Predictions of a model fitted to DFT for known or invented materials (not calculations):

Formula, Theory, Remark, Predicted E_Tauc [eV]
Al₀.₇₁Si₀.₁₅B₀.₁₄O₀.₈₃₇N₀.₄₉₂ glass, ML-r2SCAN with HSE06's shift, a learned potential made the glass; this method failed a lab check, 4.98
77Y₂O₃–23WO₃ glass (mol%), ML-r2SCAN with HSE06's shift, a learned potential made the glass; this method failed a lab check, 4.37
Sb₄₃Ta₅₇ glass, ML-r2SCAN with HSE06's shift, a learned potential made the glass; this method failed a lab check, 2.11
amorphous Mo74Nb26 oxide, ML-r2SCAN with HSE06's shift, a learned potential made the glass; this method failed a lab check, 3.91
Ge₁₁As₇₃Ti₁₆ glass, ML-r2SCAN with HSE06's shift, a learned potential made the glass; this method failed a lab check, 1.33
amorphous Al74Zr14Ti12 oxide, ML-r2SCAN with HSE06's shift, a learned potential made the glass; this method failed a lab check, 4.41
Ge₆₉Al₆Se₂₅ glass, ML-r2SCAN with HSE06's shift, a learned potential made the glass; this method failed a lab check, 0.61
amorphous Mo75Sb25 oxide, ML-r2SCAN with HSE06's shift, a learned potential made the glass; this method failed a lab check, 3.86
amorphous Sr62Al38 oxide, ML-r2SCAN with HSE06's shift, a learned potential made the glass; this method failed a lab check, 4.57
56.8SnO₂–37.9HfO₂–5.3In₂O₃ glass (mol%), ML-r2SCAN with HSE06's shift, a learned potential made the glass; this method failed a lab check, 3.20
Sb₄Te₉₄Ge₂ glass, ML-r2SCAN with HSE06's shift, a learned potential made the glass; this method failed a lab check, 0.45
60.5La₂O₃–14.9Y₂O₃–24.6MgO glass (mol%), ML-r2SCAN with HSE06's shift, a learned potential made the glass; this method failed a lab check, 4.96
amorphous W48Al27S25, ML-r2SCAN with HSE06's shift, a learned potential made the glass; this method failed a lab check, 2.51
Ge₂₈As₂₀Se₅₂ glass, ML-r2SCAN with HSE06's shift, a learned potential made the glass; this method failed a lab check, 1.32
60.4HfO₂–35.4GeO₂–4.2Lu₂O₃ glass (mol%), ML-r2SCAN with HSE06's shift, a learned potential made the glass; this method failed a lab check, 5.20
Ge₄₂Sb₂₅Te₂₄P₉ glass, ML-r2SCAN with HSE06's shift, a learned potential made the glass; this method failed a lab check, 0.27